Estimates for ideal, clean interfaces

Crystal & Theory & Work of separation [J/m²] \\
\hline
NdSb(100)/ThTe(111) stack & ML-estimated r2SCAN+rVV10 & 1.27 \\
FePd(001)/NbTe4(110) stack & ML-estimated r2SCAN+rVV10 & 2.12 \\
MgI2(0001)/SrMg2N2(10-11) stack & ML-estimated r2SCAN+rVV10 & 0.24 \\
NiSi2(111)/Pb(111) stack & ML-estimated r2SCAN+rVV10 & 1.43 \\